Machine-learning estimates, not calculations

{"compound": "orthorhombic BaPd(010) deposited on TiSi2(010) (Cmcm)", "method": "ML-estimated r²SCAN+rVV10", "ideal work of separation [J m⁻²]": 1.51}
{"compound": "tetragonal Ba2PbO4(001) deposited on hexagonal KSnAs(10-10)", "method": "ML-estimated r²SCAN+rVV10", "ideal work of separation [J m⁻²]": 0.9}
{"compound": "BaSO4(100) (baryte type) covered by Tl(0001)", "method": "ML-estimated r²SCAN+rVV10", "remark": "this method failed a lab check: a work of adhesion's change between two substrates", "ideal work of separation [J m⁻²]": 0.42}
{"compound": "monoclinic TiO(201) deposited on hcp Tl(10-11)", "method": "ML-estimated r²SCAN+rVV10", "ideal work of separation [J m⁻²]": 1.36}